FeCo2Si3 (Pnma), (201) surface / ML-DFT (r2SCAN) / surface energy σ: 2.18 J m⁻²
a-Sc0.9Rh0.1O1.5 on GaN / ML-r2SCAN with hybrid band edges (remark: a learned potential made the glass; this method failed a lab check) / CBO (Sc0.9Rh0.1O1.5 − GaN): 1.44 eV
Ac3ScNi9Ge7 (I4/mmm) / ML-DFT (r2SCAN) / bulk modulus K: 106 GPa
cubic BaZrO3 (100) grown on orthorhombic Te2SO7 (110) / ML-r2SCAN+rVV10 with HSE06 band edges / VBO (BaZrO3 − Te2SO7): 0.63 eV
AgPt/a-ZrO2 stack, interfacial oxygen 2 nm⁻² / ML-DFT (r2SCAN) (remark: a learned potential made the glass) / unrelaxed interfacial separation energy per unit area: 1.95 J m⁻²
aluminum gallium iron germanide (Al8GaFe4Ge3) (R3) / ML-DFT (r2SCAN) / formation energy from the elements: -0.08 eV per atom
titanium vanadium zinc carbide (Ti4V2Zn3C3) (C2/c) / ML-DFT (r2SCAN) / bulk modulus K: 151 GPa
As3N4O4P (P32) / ML-DFT (r2SCAN) / εs: 7.0
dysprosium vanadium oxide (Dy2VO5) (P21/c) / ML-DFT (r2SCAN) / bulk modulus K: 126 GPa
amorphous Si81Sc19 oxide / an ML model of a learned potential / mass per unit volume: 2.38 g/cc
CsGeP2Rb (Pna21) / ML-r2SCAN+rVV10 / bulk modulus K: 20.8 GPa
Co alloyed with B (T = 850 K) / ML-DFT (r2SCAN) / GB segregation free energy: -1.42 eV
interface of In0.4375Al0.1875Ga0.375P with Cd0.375Mg0.625S0.125Se0.6875Te0.1875 on a (001) InP substrate / ML-HSE06 + spin-orbit coupling (remark: this method failed a lab check) / CBO (Cd0.375Mg0.625S0.125Se0.6875Te0.1875 − In0.4375Al0.1875Ga0.375P): -0.08 eV
thallium niobium selenide (Tl5Nb3Se6) (P31m) / ML-r2SCAN+rVV10 / estimated bandgap: 0.00 eV
Br2I4MgNaRbSr (P2/c) / ML-DFT (r2SCAN) / ε∞ (r2SCAN): 3.14
lanthanum rhodium magnesium boride (La2Rh5MgB2) (P4/mbm), (201) facet / ML-DFT (r2SCAN) / surface energy σ: 1.51 J m⁻²
a-Mg0.7Sn0.3O1.3 on Ge / ML-r2SCAN with hybrid band edges (remark: a learned potential made the glass; this method failed a lab check) / CBO (Mg0.7Sn0.3O1.3 − Ge): 0.85 eV
lanthanum vanadium tungsten selenide (La3V10W10Se40) (Pmn21) / ML-DFT (r2SCAN) / Drude plasma frequency: 0.39 eV
As4BeGa2Si (I-4) / ML-hybrid DFT (HSE06) / εs: 11.5
ZnReN3 (R3c), (01-12) surface / ML-DFT (r2SCAN) / ionisation energy: 5.74 eV
amorphous Zr65Ti8B19Ba8 / ML-DFT (r2SCAN) (remark: a learned potential made the glass) / density (d): 5.80 g/cc
Be2SeTe (I-42d), Se-site As (AsSe) / ML-r2SCAN with HSE06 band edges (remark: further charges may be stable) / acceptor ionization energy (0/-): 0.66 eV
U (I-43m), dilute Nb solute / ML-DFT (r2SCAN) / ΔH_sol (elemental solute reference): 0.11 eV
YIn3 deposited on BAs (001) / ML-r2SCAN with HSE06 band edges (remark: this method failed a lab check) / electron Schottky barrier: 1.08 eV